Estimated by a model fitted to DFT

Q: What does estimated r2SCAN+rVV10 give for orthorhombic Mg2PN3 (100) on a monoclinic Pb2O3 (10-2) substrate?
A: The work of separation is 1.43 J/m².

Task: estimate the estimated r2SCAN+rVV10 result for orthorhombic CaAg (010) on an orthorhombic LaBO3 (011) substrate (remark: this method failed a lab check: work of separation).
Answer: work of separation 1.34 J/m²

Q: What does estimated r2SCAN+rVV10 give for hexagonal V2AlC (0001) on a cubic LaMg3 (110) substrate?
A: The work of separation is 3.02 J/m².

Q: What does estimated r2SCAN+rVV10 give for Pna21 MgSiN2(100) on I4/mmm Sr4P2O(001)?
A: The work of separation is 1.74 J/m².

Task: estimate the estimated r2SCAN+rVV10 result for cubic Mo3Ge (111) on a monoclinic CuAl (001) substrate.
Answer: work of separation 3.69 J/m²

Q: What does estimated r2SCAN+rVV10 give for P63/mmc Os(10-11) on Fm-3m Mg2Sn(111) (remark: this method failed a lab check: work of separation)?
A: The work of separation is 2.49 J/m².

Q: What does estimated r2SCAN+rVV10 give for orthorhombic ScGe (111) on a hexagonal Ho (10-11) substrate?
A: The work of separation is 2.27 J/m².

Q: What does estimated r2SCAN+rVV10 give for orthorhombic FeAl3Si2 (100) on a cubic NdMg2 (100) substrate?
A: The work of separation is 2.26 J/m².

Task: estimate the estimated r2SCAN+rVV10 result for orthorhombic Ag2O3 (010) on a tetragonal Ca2ZnN2 (001) substrate.
Answer: work of separation 4.15 J/m²

Task: estimate the estimated r2SCAN+rVV10 result for trigonal Ta2C (01-11) on a hexagonal Pd2Si (11-21) substrate.
Answer: work of separation 3.48 J/m²

Task: estimate the estimated r2SCAN+rVV10 result for trigonal PtTe2 (0001) on a cubic Be2C (111) substrate (remark: this method failed a lab check: work of separation).
Answer: work of separation 0.47 J/m²

Task: estimate the estimated r2SCAN+rVV10 result for Pnnm CuSe2(101) on C2/m TiO(20-1).
Answer: work of separation 2.83 J/m²

Task: estimate the estimated r2SCAN+rVV10 result for hexagonal HfB2 (10-11) on a cubic CoSi (110) substrate.
Answer: work of separation 3.21 J/m²

Task: estimate the estimated r2SCAN+rVV10 result for the Pd (001)–NaTaO3 (001) interface (remark: this method failed a lab check: a work of adhesion's change between two substrates).
Answer: work of separation 1.1 J/m²

Q: What does estimated r2SCAN+rVV10 give for tetragonal Nb5Si3 (110) on a cubic RbAu (110) substrate (remark: this method failed a lab check: work of separation)?
A: The work of separation is 1.51 J/m².

Q: What does estimated r2SCAN+rVV10 give for Cmcm Nb2B3(010) on F-43m BP(110) (remark: this method failed a lab check: work of separation)?
A: The work of separation is 3.41 J/m².